Estimated by a model fitted to DFT

We ran ML-predicted r2SCAN+rVV10 on the spinel MgIn2S4(100)/cubic TlBr(100) interface and found that its interface separation energy is 0.36 J/m^2.
We ran ML-predicted r2SCAN+rVV10 on I41/a CaMoO4(101) on Pnma YCuS2(100) and found that its interface separation energy is 0.75 J/m^2.
When Im-3m V(100) on I41/amd YSi2(001) is calculated with ML-predicted r2SCAN+rVV10, the interface separation energy is 3.97 J/m^2.
We ran ML-predicted r2SCAN+rVV10 on the cubic ZrMo2(110)/tetragonal MoO2(101) interface and found that its interface separation energy is 3.98 J/m^2.
We ran ML-predicted r2SCAN+rVV10 on the face-centered cubic Ni(111)/cubic V3Sb(110) interface and found that its interface separation energy is 4.68 J/m^2.
We ran ML-predicted r2SCAN+rVV10 on the hexagonal LiPd(10-11)/rhombohedral Bi2Se3(0001) interface (remark: this method failed a lab check: work of separation) and found that its interface separation energy is 1.29 J/m^2.
When Im-3m V(111) on P63/mmc Sr(10-10) is calculated with ML-predicted r2SCAN+rVV10, the interface separation energy is 2.08 J/m^2.
When the cubic ZrRh3(110)/tetragonal TaMoN(001) interface is calculated with ML-predicted r2SCAN+rVV10, the interface separation energy is 2.81 J/m^2.